ML-r²SCAN predicts that Zn13Os8Au13(021) surface (C2/m, No. 12) has a vacuum work function of 4.79 eV.

ML-r²SCAN gives La5Sc4Fe2Si6 (R3, No. 146) a modulus of rigidity (G) of 38.3 GPa.

ML-r2SCAN+rVV10 with HSE06 band edges predicts that Pm-3m ScPt(111) on P-3m1 BaMg2As2(10-11) (remark: this method failed a lab check) has a Schottky barrier to the conduction band of 0.49 eV.

ML-LDA predicts that VPdAg (Imm2, No. 44) has a modulus of rigidity (G) of 63 GPa.

ML-r2SCAN+rVV10 gives IrSeI (C2/m) (remark: without LO-TO splitting) a top zone-centre optical mode of 231 cm⁻¹.

ML-r2SCAN+rVV10 with HSE06 band edges predicts that AlP(110) covered by SrHfO3(001) has a hole barrier from SrHfO3 into AlP of -2.85 eV.

ML-r²SCAN predicts that CuNi2F6 (Cmce, No. 64) has a predicted band gap of 1.28 eV.

ML-r²SCAN predicts that LiIn5Zn4(01-1) surface (P-1, No. 2) has a vacuum work function of 3.96 eV.

ML-r2SCAN+rVV10 gives melt-quenched amorphous Sn57Te15S28 (remark: a learned potential made the glass) a formation energy per atom of -0.15 eV atom⁻¹.

ML-r2SCAN+rVV10 gives Ag2NaSbS4(0001) surface (P-6, No. 174) a specific surface energy of 0.36 J m-2.

ML-r²SCAN predicts that Er2BiThO4 (P4/mmm, No. 123) has a ΔHf of -3.37 eV atom⁻¹.

ML-r2SCAN+rVV10 predicts that SnC6O2N6H8 (C2/m) has a me* of 2.53 m0.